formula & theory & remark & predicted Tauc optical gap [eV] \\
\hline
amorphous Ta34Al24Zr24Hf18 oxide & ML-r²SCAN with HSE06's shift & a learned potential made the glass; this method failed a lab check & 4.9 \\
a-Ge$_{0.29}$Sb$_{0.11}$Se$_{0.6}$ & ML-r²SCAN with HSE06's shift & a learned potential made the glass; this method failed a lab check & 1.4 \\
a-Al$_{0.83}$Si$_{0.12}$Y$_{0.05}$O$_{1.56}$ & ML-r²SCAN with HSE06's shift & a learned potential made the glass; this method failed a lab check & 5.9 \\
a-B$_{0.59}$Zn$_{0.41}$O$_{1.295}$ & ML-r²SCAN with HSE06's shift & a learned potential made the glass; this method failed a lab check & 4.8 \\
a-AlZrHfO$_x$N$_y$ (Al:Zr:Hf = 49:31:20, O:N = 79:21) & ML-r²SCAN with HSE06's shift & a learned potential made the glass; this method failed a lab check & 4.0 \\
a-Ge$_{0.1}$As$_{0.11}$Se$_{0.79}$ & ML-r²SCAN with HSE06's shift & a learned potential made the glass; this method failed a lab check & 1.6 \\
amorphous Ti68Bi18La7Ir7 oxide & ML-r²SCAN with HSE06's shift & a learned potential made the glass; this method failed a lab check & 3.7 \\
a-Al$_{0.13}$As$_{0.1}$P$_{0.12}$Se$_{0.65}$ & ML-r²SCAN with HSE06's shift & a learned potential made the glass; this method failed a lab check & 1.7 \\
a-AlSiO$_x$N$_y$ (Al:Si = 63:37, O:N = 84:16) & ML-r²SCAN with HSE06's shift & a learned potential made the glass; this method failed a lab check & 5.6 \\
a-Ti$_{0.51}$P$_{0.1}$Te$_{0.12}$S$_{0.27}$ & ML-r²SCAN with HSE06's shift & a learned potential made the glass; this method failed a lab check & 2.5 \\
amorphous Si52Zn35Al13 oxide & ML-r²SCAN with HSE06's shift & a learned potential made the glass; this method failed a lab check & 4.5 \\
a-Hf$_{0.83}$Zr$_{0.13}$Ti$_{0.04}$O$_2$ & ML-r²SCAN with HSE06's shift & a learned potential made the glass; this method failed a lab check & 4.7 \\
a-AlSiBO$_x$N$_y$ (Al:Si:B = 66:28:6, O:N = 58:42) & ML-r²SCAN with HSE06's shift & a learned potential made the glass; this method failed a lab check & 4.9 \\
amorphous Si50Sr40Ba10 oxide & ML-r²SCAN with HSE06's shift & a learned potential made the glass; this method failed a lab check & 5.9 \\
a-Al$_{0.47}$Zr$_{0.36}$La$_{0.17}$O$_{1.68}$ & ML-r²SCAN with HSE06's shift & a learned potential made the glass; this method failed a lab check & 5.5 \\
a-HfLuZrO$_x$N$_y$ (Hf:Lu:Zr = 79:14:7, O:N = 50:50) & ML-r²SCAN with HSE06's shift & a learned potential made the glass; this method failed a lab check & 3.2 \\
amorphous Y40Hf26S18Ta16 oxide & ML-r²SCAN with HSE06's shift & a learned potential made the glass; this method failed a lab check & 5.2 \\
amorphous Nb38Al38Hf24 oxide & ML-r²SCAN with HSE06's shift & a learned potential made the glass; this method failed a lab check & 4.4 \\
amorphous As4Ge96 & ML-r²SCAN with HSE06's shift & a learned potential made the glass; this method failed a lab check & 0.5 \\
a-SiAlO$_x$N$_y$ (Si:Al = 55:45, O:N = 90:10) & ML-r²SCAN with HSE06's shift & a learned potential made the glass; this method failed a lab check & 6.0 \\
a-Sn$_{0.69}$Te$_{0.2}$Zr$_{0.07}$W$_{0.04}$O$_{2.04}$ & ML-r²SCAN with HSE06's shift & a learned potential made the glass; this method failed a lab check & 3.1 \\
amorphous Sb25Ge25Si4Te46 & ML-r²SCAN with HSE06's shift & a learned potential made the glass; this method failed a lab check & 0.5 \\
a-Pb$_{0.44}$Ge$_{0.21}$Nb$_{0.2}$Si$_{0.15}$O$_{1.66}$ & ML-r²SCAN with HSE06's shift & a learned potential made the glass; this method failed a lab check & 4.0 \\
amorphous Si78B22 oxynitride with 6% N & ML-r²SCAN with HSE06's shift & a learned potential made the glass; this method failed a lab check & 7.0 \\